Within ML-r2SCAN meta-GGA, Ac(SeO₄)Cl [#12] is found to have a m*_DOS,h of 7 mₑ.
Within ML-r2SCAN meta-GGA, Y₂ZnTiO₆ [#14] is found to have a m*_DOS,h of 3.4 mₑ.
Cu₂FeAlO₄ [#5] was studied in ML-r2SCAN+U, where its m*_DOS,h equals 9 mₑ.
Within ML-r2SCAN+U, ZnCr2SnO6 [R3] is found to have a m*_DOS,h of 8 mₑ.
Within ML-r2SCAN+rVV10, K₅LaCl₈ [#82] is found to have a m*_DOS,h of 12 mₑ.
MnGe₃Br₈ [#166] was studied in ML-r2SCAN+U+rVV10, where its m*_DOS,h equals 5 mₑ.
K₄MoF₁₀ [#8] was studied in ML-r2SCAN meta-GGA, where its m*_DOS,h equals 17 mₑ.
Within ML-r2SCAN+U, ZnCrNb(AlO4)2F2 [P1] is found to have a m*_DOS,h of 8 mₑ.
Within ML-r2SCAN meta-GGA, Ba₁₀Na₂Ce₃Ti₃O₂₃ [#2] is found to have a m*_DOS,h of 7 mₑ.
Fr₃IrF₆ [#12] was studied in ML-r2SCAN meta-GGA, where its m*_DOS,h equals 34 mₑ.
Within ML-r2SCAN+rVV10, Rb₂RuBr₄F₂ [#12] is found to have a m*_DOS,h of 3.8 mₑ.
Within ML-r2SCAN+rVV10, HgCu₂S₂ [#12] is found to have a m*_DOS,h of 1.9 mₑ.
Al14P8Te9 [P21] was studied in ML-r2SCAN+rVV10, where its m*_DOS,h equals 1.8 mₑ.
Within ML-r2SCAN meta-GGA, Ac₂ScAlO₆ [#148] is found to have a m*_DOS,h of 4 mₑ.
C₄H₁₄Li₂O₁₂P₄ [#15] was studied in ML-r2SCAN+rVV10, where its m*_DOS,h equals 11 mₑ.
Ca₂IrO₄ [#14] was studied in ML-r2SCAN meta-GGA, where its m*_DOS,h equals 7 mₑ.
Within ML-r2SCAN meta-GGA, TlAlF4 [C2/c] is found to have a m*_DOS,h of 5 mₑ.
Within ML-r2SCAN meta-GGA, Hf₂SnGe₃MoO₁₅ [#2] is found to have a m*_DOS,h of 4 mₑ.
Within ML-r2SCAN+rVV10, SrSb₂S₄ [#14] is found to have a m*_DOS,h of 2.0 mₑ.
Within ML-r2SCAN meta-GGA, RaHo₂SrO₅ [#140] is found to have a m*_DOS,h of 3.7 mₑ.
Within ML-r2SCAN+U+rVV10, LiFeH4P4O14 [P-1] is found to have a m*_DOS,h of 10 mₑ.
LuScAl₂O₆ [#73] was studied in ML-r2SCAN meta-GGA, where its m*_DOS,h equals 4 mₑ.
Within ML-r2SCAN+rVV10, C₁₄H₁₅BrClHf₃O₃ [#2] is found to have a m*_DOS,h of 8 mₑ.
Within ML-r2SCAN meta-GGA, Cu3MgScSe4 [P-43m] is found to have a m*_DOS,h of 4 mₑ.